Estimates for ideal, clean interfaces

{"formula": "Fm-3m HfN(100) on Pnma PdSi(111)", "xc": "estimated r²SCAN+rVV10", "work of separation per unit area [J m⁻²]": 2.32}
{"formula": "Ag(111)/LaBi(100)", "xc": "estimated r²SCAN+rVV10", "work of separation per unit area [J m⁻²]": 1.26}
{"formula": "MgGeP2(110)/Li2Te(111)", "xc": "estimated r²SCAN+rVV10", "work of separation per unit area [J m⁻²]": 0.45}
{"formula": "P63/mmc SrCuAs(0001) on Pm-3m Na3OCl(100)", "xc": "estimated r²SCAN+rVV10", "work of separation per unit area [J m⁻²]": 1.1}
{"formula": "LaCu2(10-11)/Pb2ZrTiO6(110) [perovskite (100)]", "xc": "estimated r²SCAN+rVV10", "remark": "this method failed a lab check: work of separation", "work of separation per unit area [J m⁻²]": 1.84}
{"formula": "RuTe2(110)/Th2N2Te(103)", "xc": "estimated r²SCAN+rVV10", "work of separation per unit area [J m⁻²]": 0.8}
{"formula": "interface between Sn(100) and RuO2(110) (rutile type)", "xc": "estimated r²SCAN+rVV10", "remark": "this method has passed no lab check, and failed one on pairs that react", "interface separation energy [J m⁻²]": 1.68}
{"formula": "Y2GeO5(20-1)/Te3SeO8(001)", "xc": "estimated r²SCAN+rVV10", "work of separation per unit area [J m⁻²]": 0.72}
{"formula": "LaPd3(111)/BaI2(001)", "xc": "estimated r²SCAN+rVV10", "remark": "this method failed a lab check: work of separation", "work of separation per unit area [J m⁻²]": 0.81}
{"formula": "TiAl(001)/BaNbO3(100)", "xc": "estimated r²SCAN+rVV10", "work of separation per unit area [J m⁻²]": 4.18}
{"formula": "interface between Pd(111) and BaO-terminated BaTiO3(001) (cubic perovskite type)", "xc": "estimated r²SCAN+rVV10", "remark": "this method failed a lab check: a work of adhesion's change between two substrates", "interface separation energy [J m⁻²]": 0.89}
{"formula": "GdScO3(001)/CaZrO3(001)", "xc": "estimated r²SCAN+rVV10", "work of separation per unit area [J m⁻²]": 3.25}
{"formula": "I-42d CdSnP2(110) on P21/c As2S3(010)", "xc": "estimated r²SCAN+rVV10", "work of separation per unit area [J m⁻²]": 0.34}
{"formula": "AlB2-type YSi2(11-20)/NaYS2(0001)", "xc": "estimated r²SCAN+rVV10", "remark": "this method failed a lab check: work of separation", "work of separation per unit area [J m⁻²]": 0.73}
{"formula": "ferroelectric orthorhombic HfO2(110)/Cs2PbCl6(100)", "xc": "estimated r²SCAN+rVV10", "work of separation per unit area [J m⁻²]": 0.4}
{"formula": "Pm-3m BaSnO3(100) on Pna21 ZnCl2(100)", "xc": "estimated r²SCAN+rVV10", "work of separation per unit area [J m⁻²]": 0.96}
{"formula": "SrIn2P2(10-10)/RbHoS2(10-14)", "xc": "estimated r²SCAN+rVV10", "work of separation per unit area [J m⁻²]": 0.6}
{"formula": "α-W(110)/Ag2F(10-10)", "xc": "estimated r²SCAN+rVV10", "work of separation per unit area [J m⁻²]": 2.57}
{"formula": "PrN(100)/Cu2ZnSnSe4(001)", "xc": "estimated r²SCAN+rVV10", "work of separation per unit area [J m⁻²]": 1.31}
{"formula": "BaMoO3(100)/tetragonal ZrO2(100)", "xc": "estimated r²SCAN+rVV10", "remark": "this method failed a lab check: work of separation", "work of separation per unit area [J m⁻²]": 1.79}
{"formula": "K3OI(110)/InNbO4(110)", "xc": "estimated r²SCAN+rVV10", "work of separation per unit area [J m⁻²]": 0.64}
{"formula": "Pd3S(110)/CaTiO3(100)", "xc": "estimated r²SCAN+rVV10", "remark": "this method failed a lab check: work of separation", "work of separation per unit area [J m⁻²]": 0.69}
{"formula": "Fm-3m Pd(111) on P42/mnm TaO2(100)", "xc": "estimated r²SCAN+rVV10", "work of separation per unit area [J m⁻²]": 2.14}
{"formula": "I-4 ZnAl2Te4(100) on I-42d AgAlSe2(101)", "xc": "estimated r²SCAN+rVV10", "work of separation per unit area [J m⁻²]": 0.54}
{"formula": "Na2HgO2(001)/NaNO3(10-11)", "xc": "estimated r²SCAN+rVV10", "work of separation per unit area [J m⁻²]": 0.29}
{"formula": "Pm-3m SrMg(110) on Pm-3m Ti3AlC(110)", "xc": "estimated r²SCAN+rVV10", "work of separation per unit area [J m⁻²]": 2.21}
{"formula": "Ce(001) on WC-ended W2C(110) (ζ-Fe2N structure)", "xc": "estimated r²SCAN+rVV10", "remark": "this method has passed no lab check, and failed one on pairs that react", "interface separation energy [J m⁻²]": 4.1}
{"formula": "Pm-3m KTaO3(110) on Pn-3m SiC2N4(110)", "xc": "estimated r²SCAN+rVV10", "work of separation per unit area [J m⁻²]": 0.69}
{"formula": "V(100)/Rh2O3(100)", "xc": "estimated r²SCAN+rVV10", "remark": "this method failed a lab check: work of separation", "work of separation per unit area [J m⁻²]": 4.58}
{"formula": "interface between Pb(001) and Li2CO3(001) (zabuyelite type)", "xc": "estimated r²SCAN+rVV10", "remark": "this method failed a lab check: a work of adhesion's change between two substrates", "interface separation energy [J m⁻²]": 0.34}
{"formula": "Ag2SO4(011)/Ga2AsP(112) [zincblende (110)]", "xc": "estimated r²SCAN+rVV10", "work of separation per unit area [J m⁻²]": 1.31}
{"formula": "Fd-3m LiGa(100) on C2/m TiO(20-1)", "xc": "estimated r²SCAN+rVV10", "work of separation per unit area [J m⁻²]": 1.56}